Rough figures, taken from calculations and perturbed at random.

Estimated E<sub>b</sub> for Al<sub>Zn</sub> (q = +1) + V<sub>S</sub> (q = 0) ⇌ (Al<sub>Zn</sub>–V<sub>S</sub>) (q = +1) (positive = bound) for a defect pair of a vacancy on the S sublattice and Al replacing Zn in zinc blende ZnS (F-43m, #216) (approximate HSE06): -0.14 eV.
If approximate r²SCAN is used for a defect pair of a vacancy on the Si sublattice and Al replacing Si in 4H-carborundum (remark: Al_Si–v_Si can rearrange into a lower defect; v_Si can rearrange into a lower defect), the resulting E<sub>b</sub> for Al<sub>Si</sub> (q = -1) + V<sub>Si</sub> (q = -1) ⇌ (Al<sub>Si</sub>–V<sub>Si</sub>) (q = -2) (positive = bound) is -0.22 eV.
Based on approximate PBE0, the E<sub>b</sub> for Y<sub>Al</sub> (q = 0) + V<sub>N</sub> (q = -1) ⇌ (Y<sub>Al</sub>–V<sub>N</sub>) (q = -1) (positive = bound) for Y on Al's site next to a vacancy of N in wurtzite AlN (P63mc) is estimated at 1.9 eV.
Checked the approximate PBE0 E<sub>b</sub> for Nb<sub>Zr</sub> (q = +1) + V<sub>O</sub> (q = +2) ⇌ (Nb<sub>Zr</sub>–V<sub>O</sub>) (q = +3) (positive = bound) for a defect pair of a vacancy on the O sublattice and Nb replacing Zr in monoclinic zirconium(IV) oxide (P2<sub>1</sub>/c, #14) and got -0.3 eV.
[approximate HSE06] The E<sub>b</sub> for Fermi energy at the valence band edge (positive = bound) for a defect pair of P on the In site and O replacing P in ZB indium monophosphide is about 0.2 eV.
System: a defect pair of Sb replacing Ge and As replacing Ge in rutile germanium(IV) oxide (P4<sub>2</sub>/mnm, #136); functional: approximate r²SCAN; E<sub>b</sub> for As<sub>Ge</sub> (q = +1) + Sb<sub>Ge</sub> (q = +1) ⇌ (As<sub>Ge</sub>–Sb<sub>Ge</sub>) (q = +2) (positive = bound): about -0.24 eV.
